# Surrogate-model predictions for possibly hypothetical materials (not first-principles results)

Formula  Space group  Functional  ε(0)
ZnTi3O8  C2/m  ML-PBEsol+U  33.9
GaCl2  Pnna  ML-r²SCAN and r²SCAN+rVV10  18.2
Rb2PdO2(NH2)2  P21/c  ML-r²SCAN  7.1
In3Mo4O16F  P-1  ML-r²SCAN  9.2
AlKTe2  R-3  ML-r²SCANh  7.5
CaCuAl4O8  P21/m  ML-HSE06  13.4
Ba3Te2WS3O18  P21  ML-r²SCAN  11.4
SrSc2F8  C2  ML-r²SCAN  9.4
Na2Pt(SeH)6  P-3  ML-r²SCAN and r²SCAN+rVV10  8.3
Ca2Ag3PaO6  R3m  ML-r²SCAN  10.4
Ba4VCrO8  Cmcm  ML-r²SCAN+U+rVV10 and HSE06  20.5
Ra2Sr4Y2Ti2O19  P1  ML-r²SCAN  17.6